compound	method	remark	mass density ρ_m [g/cc]
amorphous Hf36Ca32Ta17Al15 oxide	ML-r2SCAN+rVV10	a learned potential made the glass	6.49
amorphous In49Sn22Al17Zn12 oxide	ML-r2SCAN+rVV10	a learned potential made the glass	6.18